ML-r2SCAN gives Zr4AlSn (P4/mcc) an estimated energy gap of 0.00 eV.